Estimated by a model fitted to DFT

ML-predicted r²SCAN+rVV10 predicts that YMg (110) (Pm-3m) on AgScO2 (01-12) (R-3m) (remark: this method failed a lab check: work of separation) has a work of separation of 2.48 J/m².

ML-predicted r²SCAN+rVV10 gives HfMo2 (100) (Fd-3m) on Ir2Si (001) (Pnma) a work of separation of 5.23 J/m².

ML-predicted r²SCAN+rVV10 gives ZrGe2 (021) (Cmcm) on Cr3C2 (001) (Pnma) a work of separation of 3.26 J/m².

ML-predicted r²SCAN+rVV10 gives Fddd TiGe2(111) on Cmcm Pd3Te2(010) a work of separation of 1.93 J/m².